{"formula": "Ba₂InSe₄", "sg": "P1̄, no. 2", "xc": "ML-r2SCAN+rVV10", "remark": "without LO-TO splitting", "highest-frequency Γ mode without LO–TO splitting [cm⁻¹]": 255}
{"formula": "Tl₂FeO₄", "sg": "C2/c, no. 15", "xc": "ML-r2SCAN+U", "remark": "without LO-TO splitting", "highest-frequency Γ mode without LO–TO splitting [cm⁻¹]": 569}
{"formula": "Y₂ScGaO₆", "sg": "P2₁/c, no. 14", "xc": "ML-r²SCAN", "remark": "without LO-TO splitting", "highest-frequency Γ mode without LO–TO splitting [cm⁻¹]": 665}
{"formula": "Bi₄O₃S₃", "sg": "R3m, no. 160", "xc": "ML-r2SCAN+rVV10", "remark": "without LO-TO splitting", "highest-frequency Γ mode without LO–TO splitting [cm⁻¹]": 463}
{"formula": "RbNaCuSi4O10", "sg": "P-1", "xc": "ML-r²SCAN", "remark": "without LO-TO splitting", "highest-frequency Γ mode without LO–TO splitting [cm⁻¹]": 1151}
{"formula": "LaS₂Sn", "sg": "P312, no. 149", "xc": "ML-r²SCAN", "remark": "without LO-TO splitting", "highest-frequency Γ mode without LO–TO splitting [cm⁻¹]": 272}
{"formula": "BaGd₆Si₃B₆O₂₄F₂", "sg": "P3m1, no. 156", "xc": "ML-r²SCAN", "remark": "without LO-TO splitting", "highest-frequency Γ mode without LO–TO splitting [cm⁻¹]": 1256}
{"formula": "ZrCoP", "sg": "F-43m", "xc": "ML-r²SCAN", "remark": "without LO-TO splitting", "highest-frequency Γ mode without LO–TO splitting [cm⁻¹]": 324}
{"formula": "Na₄BiO₂Cl₃", "sg": "R3̄m, no. 166", "xc": "ML-r²SCAN", "remark": "without LO-TO splitting", "highest-frequency Γ mode without LO–TO splitting [cm⁻¹]": 540}
{"formula": "ZnBe₃Te₄", "sg": "I4̄2m, no. 121", "xc": "ML-r2SCAN+rVV10", "remark": "without LO-TO splitting", "highest-frequency Γ mode without LO–TO splitting [cm⁻¹]": 507}
{"formula": "LiSi₅H₃O₄N₂·H₂O", "sg": "P1, no. 1", "xc": "ML-r2SCAN+rVV10", "remark": "without LO-TO splitting", "highest-frequency Γ mode without LO–TO splitting [cm⁻¹]": 2776}
{"formula": "CaBeB₄O₈", "sg": "P2₁, no. 4", "xc": "ML-r²SCAN", "remark": "without LO-TO splitting", "highest-frequency Γ mode without LO–TO splitting [cm⁻¹]": 1326}
{"formula": "AgCu₂NbSe₄", "sg": "Pmm2, no. 25", "xc": "ML-r2SCAN+rVV10", "remark": "without LO-TO splitting", "highest-frequency Γ mode without LO–TO splitting [cm⁻¹]": 317}
{"formula": "YAuGa", "sg": "F4̄3m, no. 216", "xc": "ML-r²SCAN", "remark": "without LO-TO splitting", "highest-frequency Γ mode without LO–TO splitting [cm⁻¹]": 160}
{"formula": "CaGd₂O₄", "sg": "Fd3̄m, no. 227", "xc": "ML-r²SCAN", "remark": "without LO-TO splitting", "highest-frequency Γ mode without LO–TO splitting [cm⁻¹]": 545}
{"formula": "CaMgGe₂Te₃O", "sg": "P3̄m1, no. 164", "xc": "ML-r²SCAN", "remark": "without LO-TO splitting", "highest-frequency Γ mode without LO–TO splitting [cm⁻¹]": 507}
{"formula": "LuCuO2", "sg": "P63/mmc", "xc": "ML-r²SCAN", "remark": "without LO-TO splitting", "highest-frequency Γ mode without LO–TO splitting [cm⁻¹]": 735}
{"formula": "Er₃O₄I", "sg": "P4/mmm, no. 123", "xc": "ML-r²SCAN", "remark": "without LO-TO splitting", "highest-frequency Γ mode without LO–TO splitting [cm⁻¹]": 616}
{"formula": "Ag₂Ni₃(P₂O₇)₂", "sg": "P1̄, no. 2", "xc": "ML-r2SCAN+U", "remark": "without LO-TO splitting", "highest-frequency Γ mode without LO–TO splitting [cm⁻¹]": 1192}
{"formula": "In₃Cu₂Se₂S₃", "sg": "R32, no. 155", "xc": "ML-r²SCAN", "remark": "without LO-TO splitting", "highest-frequency Γ mode without LO–TO splitting [cm⁻¹]": 304}
{"formula": "SrZn₇O₈", "sg": "Cm, no. 8", "xc": "ML-r²SCAN", "remark": "without LO-TO splitting", "highest-frequency Γ mode without LO–TO splitting [cm⁻¹]": 570}
{"formula": "TiC", "sg": "R3m, no. 160", "xc": "ML-r²SCAN", "remark": "without LO-TO splitting", "highest-frequency Γ mode without LO–TO splitting [cm⁻¹]": 688}
{"formula": "Ag₆TaVSe₈", "sg": "P4̄m2, no. 115", "xc": "ML-r2SCAN+rVV10", "remark": "without LO-TO splitting", "highest-frequency Γ mode without LO–TO splitting [cm⁻¹]": 304}
{"formula": "RaSr₂CaGe₂O₈", "sg": "P3̄m1, no. 164", "xc": "ML-r²SCAN", "remark": "without LO-TO splitting", "highest-frequency Γ mode without LO–TO splitting [cm⁻¹]": 844}